Calculated results with some random noise added

approximate DFT-HSE06 predicts that C on O's site next to N on O's site in alpha-quartz SiO2 (P3221) (remark: C_O–N_O(-1) has rearranged away from the named sites; C_O–N_O(-1) may not be converged; C_O–N_O(-3) may not be converged) has a trap level Et − Ev (-/3-) of 6.86 eV. approximate DFT-HSE06 predicts that the Sc–P complex (Sc_Ga–P_N) in hexagonal gallium nitride has a trap level Et − Ev (+/0) of 0.18 eV. approximate DFT-HSE06 gives Mg on Al's site next to a vacancy of Al in alpha-Al2O3 (R-3c) (remark: Mg_Al–v_Al(+1) can rearrange into a lower defect; the host may rearrange around Mg_Al–v_Al(+1); Mg_Al–v_Al(0) can rearrange into a lower defect; Mg_Al–v_Al can rearrange into a lower defect) a trap level Et − Ev (+/0) of 1.05 eV. approximate DFT-HSE06 predicts that the Si–Sc complex (Si_Hf–Sc_Hf) in polar orthorhombic hafnium oxide (Pca2_1) has a trap level Et − Ev (0/-) of 1.61 eV. approximate DFT-HSE06 gives the vacancy–Sb complex (V_Sn–Sb_Sn) in rutile tin dioxide (P4_2/mnm) (remark: the host may rearrange around Sb_Sn–v_Sn(0); Sb_Sn–v_Sn can rearrange into a lower defect) a trap level Et − Ev (0/2-) of 1.56 eV. approximate DFT-HSE06 gives a vacancy on the O sublattice (V_O) in monoclinic zirconia a trap level Et − Ev (2+/+) of 3.5 eV. approximate DFT-HSE06 gives the S–N complex (S_Si–N_Si) in diamond cubic silicon a trap level Et − Ev (+/0) of 0.62 eV. approximate DFT-HSE06 predicts that the vacancy–N complex (V_C–N_C) in β-silicon carbide has a trap level Et − Ev (3+/2+) of 1 eV. approximate DFT-HSE06 predicts that Ca on La's site in rhombohedral LaAlO3 (R-3c) has a trap level Et − Ev (+/0) of 0.14 eV. approximate DFT-HSE06 gives the N–Ge complex (N_O–Ge_Y) in cubic yttrium oxide a trap level Et − Ev (0/2-) of 4 eV. approximate DFT-HSE06 predicts that the Sr–Al complex (Sr_Hf–Al_Zr) in ordered Hf0.5Zr0.5O2 (Pc) (long-range-ordered alloy) (remark: the host may rearrange around Al_Zr–Sr_Hf(0); the host may rearrange around Al_Zr–Sr_Hf(-1)) has a trap level Et − Ev (0/-) of 1.44 eV. approximate DFT-HSE06 gives Ca on Ga's site next to a vacancy of Ga in beta-Ga2O3 (C2/m) (remark: Ca_Ga–v_Ga(-3) may not be converged; Ca_Ga–v_Ga(-4) may not be converged; Ca_Ga–v_Ga can rearrange into a lower defect) a trap level Et − Ev (3-/4-) of 3.19 eV. approximate DFT-HSE06 predicts that the vacancy–F complex (V_O–F_O) in hexagonal lanthanum oxide has a trap level Et − Ev (3+/2+) of 3.52 eV. approximate DFT-HSE06 gives Nb on W's site next to a vacancy of W in 2H-WSe2 (P63/mmc) a trap level Et − Ev (0/-) of 0.47 eV. approximate DFT-HSE06 predicts that the vacancy–Li complex (V_Se–Li_Zn) in zinc-blende ZnSe has a trap level Et − Ev (+/-) of 1.71 eV.